Estimates from a network trained on simulations for possibly hypothetical materials (not first-principles results)

With ML-r²SCAN with HSE06 band edges, we obtain for a Mn-for-vanadium substitution in monoclinic K₃O₃SV [No. 11] (remark: further charges may be stable) a transition level above valence band (+1/0) of 1.26 eV. Calculations on monoclinic BiS₃Sc [No. 11] with ML-HSE yield a predicted band gap of 1.90 eV. Calculations on YSc3Ag6Bi2S12 [C2/c] with ML-r²SCAN+rVV10 yield an electron effective mass of 0.73 electron masses. With ML-r²SCAN, we obtain for rhombohedral AgAsBr₁₀Ca₆ [No. 161] a formation energy of -2.05 eV per atom. Calculations on non-crystalline Sn₀.₃₁As₀.₃₃Te₀.₁₆Se₀.₂ with ML-r²SCAN+rVV10 (remark: a learned potential made the glass) yield a formation energy of -0.05 eV/atom. With ML-r²SCAN, we obtain for a dilute Ni solute in Au [Fm-3m] a heat of solution from its element of 0.54 eV. Calculations on HgF₂ (110) grown on CdZnTe₂ (100) [zincblende (110)], fit 4 with ML-r²SCAN+rVV10 with HSE06 band edges yield a valence offset (film less substrate) of -2.56 eV. With ML-r²SCAN, we obtain for the monoclinic Cd₃Te₄Tl₂(110) surface [No. 15] an ionization energy of 4.99 eV. Calculations on the hexagonal Ge₃Hf₃V₂(112̄0) surface [No. 193] with ML-r²SCAN+rVV10 yield a surface energy of 2.39 J/m². Calculations on SnP2 [Pnma] (temperature: 300) with ML-r²SCAN yield a mean lattice thermal conductivity with one isotope of each element at 300 K by the Boltzmann equation in r2SCAN of 12.4 W/(m K). With ML-r²SCAN+U, we obtain for monoclinic NbO₆SrW [No. 7] an electron effective mass of 1.47 electron masses. Calculations on a-Ti₀.₆Al₀.₃₅B₀.₀₅ with ML-r²SCAN (remark: a learned potential made the glass) yield a formation energy of -0.20 eV/atom. Calculations on ML GeS contacted by Sn (101) with ML-r²SCAN+rVV10 with HSE06 band edges (remark: this method failed a lab check) yield an electron barrier of 1.02 eV. Calculations on amorphous SiO2/HfO2 with an oxide layer of 75% Sn and 25% Be with ML-r²SCAN (remark: a learned potential made the glass; this method failed a lab check; the HfO2 is largely crystalline) yield a threshold shift of 0.003 V. Calculations on monoclinic PdSSe₂Y₄ [No. 10] with ML-r²SCAN yield a predicted band gap of 0.00 eV. With ML-r²SCAN+U, we obtain for the (001) surface of Li2Ni(SeO4)2·2H2O [P-1] (from the bulk band edges) an ionization energy of 7.75 eV.